README: all listed values are machine-learned estimates of what the stated method would give and should not be cited as calculations or measurements. Some random noise has been added.

For the Ir/Si(110) heterointerface hosting Au at an interstitial site (remark: an idealized interface), we find the ML-estimated r2SCAN interfacial segregation energy to be about -2.8 eV.
Next is Zr at an interstitial site trapped by a vacant site bordered by four Se in substitutional positions in Si, where ML-estimated HSE06 puts the interstitial trapping energy (energy before capture minus energy after, neutral charge states throughout) at 1.69 eV.
In the case of a pair of adjacent defects in SiGe, ordered as zinc blende (the real alloy is random) comprising Ru at a site normally held by Si and Nb at an interstitial site, the defect-pair binding energy (all species neutral, positive for attraction) from ML-estimated HSE06 is 1.8 eV.
The ML-estimated HSE06 data give the pair binding strength (energy by which the neutral pair lies below its separate neutral constituents) for the first-neighbour pair formed by the Mg_Ca substitutional defect and a single Au atom replacing Ca in CaF2 as 0.83 eV.
Density functional theory with ML-estimated HSE06 puts the binding energy (cost of moving the two defects far apart, all species neutral) for the Zr interstitial with one Li atom in an interstitial position as its nearest neighbour in tetragonal SrTiO3 at about 0.48 eV.
